Surrogate-model predictions for real and hypothetical materials (not simulated directly).

We ran ML-DFT-r2SCAN on the (-112) surface of Ba5Ti2N6 (P-1) (from the bulk band edges) and found that its ionisation energy is 1.83 eV.
When the (010) surface plane of SrCaMn$_{4}$O$_{6}$ (strontium calcium manganese oxide) (C2/c, monoclinic) (from the bulk band edges) is calculated with ML-DFT-r2SCAN, the ionisation energy is 3.54 eV.
We ran ML-DFT-HSE06 on the (010) surface of ZrBr4 (P2/c) (from the bulk band edges) and found that its ionisation energy is 7.86 eV.
When the (131) surface plane of SnZn$_{10}$As$_{4}$Se$_{6}$ (Cmcm, orthorhombic) (from the bulk band edges) is calculated with ML-r2SCAN+rVV10, the ionisation energy is 5.09 eV.
When the (10-10) surface of MgGeSe2 (P-3m1) (from the bulk band edges) is calculated with ML-r2SCAN+rVV10, the ionisation energy is 4.99 eV.
We ran ML-r2SCAN+rVV10 on the (0001) surface plane of Bi$_{2}$In$_{9}$As$_{3}$Se$_{11}$O (R$\bar{3}$m, rhombohedral) (from the bulk band edges) and found that its ionisation energy is 6.19 eV.
We ran ML-DFT-HSE06 on the (10$\bar{2}$) surface plane of Hf$_{3}$ZrO$_{8}$ (hafnium zirconium oxide) (P$\bar{1}$, triclinic) (from the bulk band edges) and found that its ionisation energy is 6.97 eV.
When the (100) surface plane of Ga$_{3}$Sr$_{2}$BO$_{8}$ (C2/c, monoclinic) (from the bulk band edges) is calculated with ML-DFT-HSE06, the ionisation energy is 6.66 eV.
We ran ML-DFT-r2SCAN on the (100) surface of Ba3Zr2O7 (I4/mmm) (from the bulk band edges) and found that its ionisation energy is 4.52 eV.
When the (0001) surface plane of CaCd$_{2}$P$_{2}$ (calcium cadmium phosphide) (P$\bar{3}$m1, trigonal) (from the bulk band edges) is calculated with ML-DFT-r2SCAN, the ionisation energy is 4.08 eV.
We ran ML-DFT-HSE06 on the (100) surface plane of SrCl$_{2}$O$_{6}$ (Fdd2, orthorhombic) (from the bulk band edges) and found that its ionisation energy is 8.76 eV.
When the (041) surface plane of Bi$_{3}$AlSe$_{6}$ (bismuth aluminum selenide) (Cmc2$_{1}$, orthorhombic) (from the bulk band edges) is calculated with ML-DFT-HSE06, the ionisation energy is 5.87 eV.